Estimated by a model fitted to DFT

crystal  space group  case  theory  result
diamond cubic Si  Fd-3m  Ag on Si's site next to N on Si's site  ML-predicted HSE06  binding energy (positive if they attract) (Ag_Si(0) + N_Si(+1) → Ag_Si–N_Si(+1)) 1.61 eV
m-HfO2  -  complex of a Be interstitial defect and substitutional F on the O site  surrogate HSE06  binding energy (positive if they attract) (F_O(+1) + Be_i(0) → F_O–Be_i(+1)) 0.14 eV
4H-SiC  P63mc  Au on C's site next to Zn on C's site  surrogate HSE06  binding energy (positive if they attract) (Fermi level at mid-gap) 1.28 eV
β-Ga2O3  -  complex of the O self-interstitial and substitutional Se on the O site  ML-estimated HSE06  binding energy (positive if they attract) (Se_O(0) + O_i(-2) → Se_O–O_i(-2)) 0.43 eV